# A fitted model's guesses (not calculations)

With ML-HSE06+SOC, we obtain for an InAs1−xPx (x = 0.4375)/In0.4375Al0.375Ga0.1875As0.75Sb0.25 heterostructure, coherently strained to (001)-oriented GaP0.5Sb0.5 (remark: this method failed a lab check) a conduction-band offset (second layer minus the first layer) of 0.47 eV.
Calculations on Mo2SnAl3O12 [Fdd2] with ML-r2SCAN+U yield a rigidity modulus of 115 GPa.
Calculations on AlAs (110) covered by PdCu3 with ML-DFT-r2SCAN yield an interfacial energy γ of 0.72 J m-2.
With ML-r2SCAN+rVV10, we obtain for AgSn2Br5 [C2/c] (remark: without LO-TO splitting) a highest-frequency Γ mode without LO–TO splitting of 172 cm⁻¹.
Calculations on K4UO10V2 [P42/nmc] with ML-DFT-HSE06 yield an estimated energy band gap of 4.07 eV.
With ML-DFT-r2SCAN, we obtain for OsGd2Ba2NO5 [P4/nmm] an estimated energy band gap of 0.00 eV.
With ML-DFT (LDA), we obtain for potassamide [P21/m] an estimated energy band gap of 2.18 eV.
With ML-DFT-HSE06, we obtain for YTl3S3 [R-3] an estimated energy band gap of 1.85 eV.
With ML-DFT-r2SCAN, we obtain for the interface between Hf3Ta and a-Al2O3 (remark: a learned potential made the glass; this method failed a lab check) an effective workfunction Φ_eff of 3.66 eV.
With ML-r2SCAN+rVV10 with HSE06 band edges, we obtain for monolayer WSSe (S side down) on CoSi2(111) (remark: this method failed a lab check) a barrier height ΦBn of 1.10 eV.
With ML-DFT-r2SCAN, we obtain for SnZrMg6 [Amm2] an ωp of 3.49 eV.
With ML-DD-RSH-CAM, we obtain for Nb on Ti's site in Sr3Ti2O7 [I4/mmm] (remark: further charges may be stable) a trap level Et − Ev (+1/0) of 4.23 eV.
Calculations on the (210) surface of TiGe [Pnma] with ML-RPBE yield an energy of adsorption of CO (GGA-RPBE) of -0.89 eV.
Calculations on the (Ti_W + W_Ti) defect complex in W8GaAl3Ti3TaC8 [P63/mmc] (charge: 0) with ML-DFT-r2SCAN yield a formation energy of a close antisite pair of -0.20 eV.
With ML-r2SCAN+U, we obtain for Li2MgNiF6 [P21/c] an effective mass of a hole (m*h) of 19.1 m0.
Calculations on NaY4P3Pb2O18 [P-4] with ML-DFT-HSE06 yield an estimated energy band gap of 3.21 eV.